Estimates, from a fitted model

Each compound, then its ML-estimated total thermal conductivity [W m⁻¹ K⁻¹]
Ca₄GdAl₃O₁₀ (Cm, no. 8): 2.04
Ge₂S (P2₁/c, no. 14): 4.34
RbAs2: 0.89
Pr₄Si₂NiO₁₁: 2.55
Mg₂Si₀.₈₅Ge₀.₁₅: 4.33
Zr₆Cd₉PdS₂₂: 1.25
La3NbS7: 0.79
CdS₀.₁₄Se₀.₈₆: 3.78
AgF8LiYb2: 1.72
Ga₂SiS: 7.5
ErSn₁.₄₅Ge₀.₅₅: 19.3
GdS3Fe: 1.63
BaCaZnCO₅: 1.60
Ba₀.₀₁₂Bi₁.₉₈₈Se₃ (R3̄m, no. 166): 1.27
Bi₂Si₂S₇: 0.98
AgTlS₂: 1.06
Rb₂CuBr₄: 0.85
Nb₄Te₄As: 1.52
Gd₂Sn₃O₃: 13.5
Eu2Si2O7: 4.99
KPr(WO4)2: 2.54
SrMgBeSb₂: 2.13
SiPSe₃: 2.52
I₂O₇: 5.6